Machine-learning estimates, not calculations

| formula | symmetry | system | theory | remark | result |
|---|---|---|---|---|---|
| zincblende boron nitride | - | W dopant on a B site neighboring the H interstitial | ML-estimated HSE06 | shallow levels aren't counted | (−1/0) CTL above the VBM 5.33 eV |
| beta-trisilicon tetranitride | P6₃/m, No. 176 | Ba dopant on a Si site neighboring a Hf dopant on a Si site | ML-HSE06 | shallow levels aren't counted | (0/+1) CTL above the VBM 0.58 eV |
| 4H-SiC | P63mc | Au on C's site next to Sb on Si's site | surrogate HSE06 | shallow levels aren't counted | (−2/−1) CTL above the VBM 2.56 eV |
| sphalerite zinc monoselenide | - | In dopant on a Zn site neighboring the Co interstitial | estimated HSE06 | shallow levels aren't counted | (0/+1) CTL above the VBM 2.28 eV |
| hexagonal germanium(IV) oxide | - | C dopant on an O site neighboring a Ga dopant on a Ge site | ML-estimated HSE06 | shallow levels aren't counted | (+1/+2) CTL above the VBM 1.79 eV |
| m-hafnium(IV) oxide | - | Ni dopant on a Hf site neighboring an O vacancy | ML-predicted HSE06 | shallow levels aren't counted | (−3/−2) CTL above the VBM 5.09 eV |
| diamond cubic elemental silicon | - | substitutional vanadium impurity neighboring a substitutional Zn impurity | ML-predicted HSE06 | shallow levels aren't counted | (0/+1) CTL above the VBM 0.01 eV |
| hexagonal La2O3 | P-3m1 | Al on La's site next to Cl on O's site | ML-estimated HSE06 | shallow levels aren't counted | (+1/+3) CTL above the VBM 0.65 eV |
| germanium-I | - | Cr interstitial neighboring the Li interstitial | surrogate HSE06 | shallow levels aren't counted | (+1/+2) CTL above the VBM 0.33 eV |
| α-aluminum(III) oxide | R-3c, No. 167 | Sn dopant on an Al site neighboring the F interstitial | ML-estimated HSE06 | shallow levels aren't counted | (0/+1) CTL above the VBM 1.25 eV |
| InGaZnO4 | P2/m | Ge on Zn's site next to Li on Ga's site, an ordered alloy | estimated HSE06 | shallow levels aren't counted | (+1/+2) CTL above the VBM 0.13 eV |
| sphalerite (zinc monosulfide) | - | Al dopant on a Zn site neighboring the Ni interstitial | ML-estimated HSE06 | shallow levels aren't counted | (+1/+2) CTL above the VBM 0.87 eV |